Surrogate-model predictions

estimated r2SCAN+rVV10 gives tetragonal diplatinum silicide (101) on top of tetragonal iron platinum (101) a work of separation (WoS) of 2.7 J m-2.
estimated r2SCAN+rVV10 gives lanthanum aluminate (11−20) covered by molybdenum(110) (remark: this method failed a lab check: a work of adhesion's change between two substrates) an interfacial cleavage energy of 1.9 J m-2.
estimated r2SCAN+rVV10 gives MgCu2-type ScNi2(110) on top of orthorhombic titanium digermanide (111) a work of separation (WoS) of 3.5 J m-2.
estimated r2SCAN+rVV10 predicts that cubic Ir3Ge7(100) on top of hexagonal tungsten carbide (10-10) has a work of separation (WoS) of 2.9 J m-2.
estimated r2SCAN+rVV10 gives Cmce CoGe2(110) on Cmcm NbB(010) a work of separation (WoS) of 4.5 J m-2.
estimated r2SCAN+rVV10 gives cubic boron arsenide (100) on top of matlockite-type lead fluorobromide (001) a work of separation (WoS) of 0.3 J m-2.
estimated r2SCAN+rVV10 gives cubic SrHg(110) on top of tetragonal Si3Ge(112) [diamond structure (110)] (remark: this method failed a lab check: work of separation) a work of separation (WoS) of 2.1 J m-2.
estimated r2SCAN+rVV10 predicts that body-centered cubic niobium(110) on top of tetragonal titanium hydride (101) has a work of separation (WoS) of 3.5 J m-2.
estimated r2SCAN+rVV10 gives Fd-3m NdMg2(110) on I4/m Nb5Te4(100) a work of separation (WoS) of 1.2 J m-2.
estimated r2SCAN+rVV10 predicts that MgCu2-type ScNi2(100) on top of tetragonal zinc silicon arsenide (100) (remark: this method failed a lab check: work of separation) has a work of separation (WoS) of 2.6 J m-2.
estimated r2SCAN+rVV10 gives orthorhombic inverse perovskite Sr3SiO(010) on top of monoclinic HZO(001) [ferroelectric hafnia (100)] a work of separation (WoS) of 1.6 J m-2.
estimated r2SCAN+rVV10 gives orthorhombic Ag5SbS4(010) on top of rhombohedral zinc hexafluorostannate (01-12) a work of separation (WoS) of 0.4 J m-2.
estimated r2SCAN+rVV10 predicts that NaCl-type lithium iodide (100) on top of trirutile zinc antimonate (100) has a work of separation (WoS) of 0.6 J m-2.
estimated r2SCAN+rVV10 gives bcc cesium(100) on top of hexagonal gallium nitride (10-10) (remark: this method failed a lab check: work of separation) a work of separation (WoS) of 0.8 J m-2.
estimated r2SCAN+rVV10 gives Im-3m V(100) on I41/amd Mo2N(001) a work of separation (WoS) of 6.2 J m-2.
estimated r2SCAN+rVV10 gives monoclinic Cu6Sn5(001) on top of cubic titanium nitride (100) a work of separation (WoS) of 1.2 J m-2.